Machine-learned estimates follow: all values approximate what the named method would give, and none is a calculation or measurement. Some random noise has been added.

Entry for the 1NN complex of Cl substituting for S with substitutional P on the S site in monolayer MoS2: surrogate HSE06 association energy (energy released on pairing, with all species neutral) = about 2.1 eV.
In surrogate r2SCAN, the work of separation after relaxation associated with a layer of Mo(110) on a substrate of Ti-ended PbTiO3(100) (tetragonal perovskite structure) with 0.89 ML of S sandwiched between them (remark: not checked against measurements) is 0.0 J/m2.
The entry for YGa6 on SiGe(001) with one P atom in place of a host Si atom at the interface (remark: an idealized interface) records the surrogate r2SCAN bulk-to-interface segregation energy as about -0.6 eV.
The surrogate r2SCAN value of the segregation energy for a single Sc interstitial at the buried interface of HfGe-covered Si(111) (remark: an idealized interface) is -1.61 eV.
Our surrogate r2SCAN estimate of the relaxed separation energy per unit area for a layer of Au(001) on a substrate of ScB2(10-11) (aluminium diboride structure) with O at a coverage of 3/4 ML sandwiched between them (remark: not checked against measurements) is about 0.47 J/m2.
The surrogate HSE06 result for the binding energy (cost of moving the two defects far apart, all species neutral) of a pair of adjacent defects in ZnS comprising one Ti atom in an interstitial position and Re at a site normally held by Zn is about 2.8 eV.
With exchange and correlation described by surrogate HSE06, the interstitial detachment energy (cost of moving the added interstitial far from the cluster, all species neutral) for the W_i defect trapped by the vacancy-centred P2V cluster in silicon is 3.2 eV.
For a system consisting of a single Zn interstitial at the amorphous Ta0.8Zr0.2O2.4/SiGe3(001) interface (remark: an idealized interface; a learned potential made the glass), the surrogate r2SCAN segregation energy (dopant energy at the best interface site minus that inside the semiconductor) is -2.5 eV.
When B substituting for Si and Ru on a host lattice site on neighbouring sites in silicon is treated with surrogate HSE06, the binding energy (drop in energy from two distant neutral defects to one neutral pair) is 0.5 eV.
For the film-substrate work of separation (including relaxation, with the impurity remaining on the surface where it is more stable) for an interface holding 6.3e14 atoms/cm² of B between Au(111) and C40-type TaSi2(10-11) (remark: not checked against measurements), the surrogate r2SCAN value is about 1.6 J/m2.
With the surrogate r2SCAN+rVV10 functional, the film-substrate work of separation (including relaxation, with the impurity remaining on the surface where it is more stable) for the Fe(110)/La-ended X1 oxyorthosilicate-type La2SiO5(010) interface after the addition of O at 6.5 atoms per nm² (remark: this method failed a lab check: a work of adhesion's change between two substrates) works out to about 1.1 J/m2.
Within the surrogate HSE06 approximation, the pair binding energy for a complex of a single Pd atom replacing Ge and the Cd-on-Ge substitution at nearest-neighbour separation in SiGe, ordered as zinc blende (the real alloy is random) (remark: all defects neutral) takes the value 0.7 eV.
For reference, the surrogate r2SCAN solute segregation energy (energy with the dopant at its preferred interface site less that with it in the semiconductor) for an extra N atom between lattice sites located at the SiGe(110)/Tm boundary (remark: an idealized interface) is about -3.12 eV.
Density functional theory with surrogate r2SCAN+rVV10 puts the work of separation after relaxation for the Nb(110)/Zr-ended orthorhombic perovskite-type CaZrO3(010) boundary decorated with B at a dose of 1.0e15 cm^-2 (remark: this method failed a lab check: a work of adhesion's change between two substrates) at 2.00 J/m2.
Property: defect-pair binding energy (all species neutral, positive for attraction); system: substitutional In adjacent to an extra Nb atom between lattice sites in silicon; surrogate HSE06 value: 1.8 eV.
